Surrogate-model predictions

β-Ga2O3 (C2/m), complex of As on the O site and Sn on the Ga site (As_O–Sn_Ga) by ML-estimated DFT-HSE06 -> pairing energy (> 0 is attractive) for neutral pair from neutral constituents 2.14 eV
Ge-I, complex of substitutional Si and substitutional Te (Si_Ge–Te_Ge) by ML-estimated DFT-HSE06 -> pairing energy (> 0 is attractive) for neutral pair from neutral constituents -0.08 eV
rocksalt MgO, complex of Al on the Mg site and Hf on the Mg site (Al_Mg–Hf_Mg) by ML-DFT-HSE06 -> pairing energy (> 0 is attractive) for Al_Mg^+ + Hf_Mg^0 + e⁻ → (Al_Mg–Hf_Mg)^0 0.39 eV
cubic BAs (F-43m), complex of an interstitial Cl atom and an interstitial H atom (Cl_i–H_i) by ML-estimated DFT-HSE06 -> pairing energy (> 0 is attractive) for Cl_i^0 + H_i^- → (Cl_i–H_i)^- 0.93 eV
HfZrO4 (Pc), complex of K on the Hf site and an O self-interstitial (K_Hf–O_i), alloy in an ordered configuration by ML-estimated DFT-HSE06 (remark: shallow levels aren't counted) -> donor level (0/+) above Ev 1.16 eV
4H-SiC, complex of Cd on the C site and Si on the C site (Cd_C–Si_C) by ML-DFT-HSE06 -> pairing energy (> 0 is attractive) for Cd_C^2- + Si_C^0 → (Cd_C–Si_C)^2- -0.11 eV
AlN (P63mc), vacancy-assisted diffusion of substitutional Mo on Al sites, wurtzite, q = 0 by estimated DFT-r2SCAN -> migration barrier 3.03 eV
ZrO2 (P42/nmc), migration of the Ar interstitial, tetragonal, q = 0 by ML-DFT-HSE06 -> migration barrier 1.14 eV
zinc-blende GaSb (F-43m), Cl on Sb's site next to interstitial Cl by estimated DFT-HSE06 -> pairing energy (> 0 is attractive) for p-type limit, EF = Ev 0.57 eV
zincblende InP, complex of Cd on the In site and Cl on the P site (Cd_In–Cl_P) by surrogate DFT-HSE06 -> pairing energy (> 0 is attractive) for neutral pair from neutral constituents 1.93 eV
alpha-Al2O3 (R-3c), Ga on Al's site next to Sn on Al's site by ML-estimated DFT-HSE06 -> pairing energy (> 0 is attractive) for neutral pair from neutral constituents 0.03 eV
Co (P63/mmc), vacancy-assisted diffusion of substitutional N on Co sites, hcp by ML-estimated DFT-r2SCAN -> migration barrier 0.96 eV
rutile TiO2 (P42/mnm), Ga on Ti's site next to P on Ti's site by ML-predicted DFT-HSE06 (remark: shallow levels aren't counted) -> transition level (0/2+) above Ev 0.33 eV
zincblende GaAs (F-43m), complex of Re on the Ga site and Te on the As site (Re_Ga–Te_As) by estimated DFT-HSE06 -> pairing energy (> 0 is attractive) for Re_Ga^+ + Te_As^+ → (Re_Ga–Te_As)^2+ -0.17 eV
beta-Si3N4, complex of In on the Si site and a N monovacancy (In_Si–V_N) by ML-DFT-HSE06 -> pairing energy (> 0 is attractive) for In_Si^- + V_N^+ → (In_Si–V_N)^0 2.36 eV
InGaZnO4 (P2/m), complex of Fe on the Ga site and W on the Ga site (Fe_Ga–W_Ga), alloy in an ordered configuration by ML-estimated DFT-HSE06 -> pairing energy (> 0 is attractive) for neutral pair from neutral constituents 0.7 eV
cubic Y2O3 (Ia-3), interstitial Cu next to interstitial H by estimated DFT-HSE06 (remark: shallow levels aren't counted) -> triple donor level (2+/3+) above Ev 1.73 eV
zincblende CdTe, complex of Cl on the Te site and an interstitial Cu atom (Cl_Te–Cu_i) by ML-DFT-HSE06 -> pairing energy (> 0 is attractive) for Cl_Te^+ + Cu_i^+ + 2 e⁻ → (Cl_Te–Cu_i)^0 0.14 eV
C (Fd-3m), Y migration by the interstitial mechanism, diamond-cubic, charge +1 by ML-estimated DFT-r2SCAN -> migration barrier 2.66 eV
2H-MoS2 (P63/mmc), complex of B on the Mo site and Si on the Mo site (B_Mo–Si_Mo) by ML-DFT-HSE06 (remark: shallow levels aren't counted) -> triple acceptor level (3−/2−) above Ev 0.99 eV
zinc-blende AlAs (F-43m), Zn on Al's site next to a vacancy of Al by ML-predicted DFT-HSE06 (remark: shallow levels aren't counted) -> transition level (4−/3−) below Ec 0.11 eV
In2O3 (Ia-3), migration of the Mo interstitial, bixbyite, q = +1 by ML-estimated DFT-HSE06 -> migration barrier 1.43 eV
baddeleyite-type HfO2, complex of B on the Hf site and Si on the O site (B_Hf–Si_O) by surrogate DFT-HSE06 (remark: shallow levels aren't counted) -> transition level (+/3+) below Ec 2.7 eV
argutite (GeO2), complex of Ag on the Ge site and F on the O site (Ag_Ge–F_O) by ML-estimated DFT-HSE06 -> pairing energy (> 0 is attractive) for Ag_Ge^0 + F_O^+ → (Ag_Ge–F_O)^+ 0.82 eV
rhombohedral LaAlO3 (R-3c), F on O's site next to Mg on La's site by surrogate DFT-HSE06 -> pairing energy (> 0 is attractive) for F_O^+ + Mg_La^0 → (F_O–Mg_La)^+ 0.22 eV
HfSiO4 (I41/amd), complex of S on the O site and a Hf monovacancy (S_O–V_Hf) by ML-predicted DFT-HSE06 (remark: shallow levels aren't counted) -> transition level (0/2+) above Ev 2.22 eV
alpha-quartz SiO2 (P3221), Ge on Si's site next to I on O's site by estimated DFT-HSE06 (remark: shallow levels aren't counted) -> acceptor level (−/0) below Ec 0.97 eV
hexagonal GaN, complex of Ge on the Ga site and an interstitial K atom (Ge_Ga–K_i) by ML-estimated DFT-HSE06 -> pairing energy (> 0 is attractive) for Ge_Ga^+ + K_i^+ → (Ge_Ga–K_i)^2+ -0.44 eV
wurtzite ZnO (P63mc), complex of F on the O site and an interstitial Li atom (F_O–Li_i) by estimated DFT-HSE06 -> pairing energy (> 0 is attractive) for F_O^+ + Li_i^+ → (F_O–Li_i)^2+ -0.54 eV
A-type La2O3, complex of S on the O site and Si on the O site (S_O–Si_O) by ML-DFT-HSE06 -> pairing energy (> 0 is attractive) for S_O^2+ + Si_O^6+ → (S_O–Si_O)^8+ -0.51 eV
sphalerite ZnSe, complex of Nb on the Zn site and an interstitial C atom (Nb_Zn–C_i) by estimated DFT-HSE06 (remark: shallow levels aren't counted) -> double donor level (+/2+) above Ev 0.02 eV
h-BN, complex of Mg on the B site and an interstitial Co atom (Mg_B–Co_i) by ML-predicted DFT-HSE06 -> pairing energy (> 0 is attractive) for Mg_B^- + Co_i^0 → (Mg_B–Co_i)^- 1.41 eV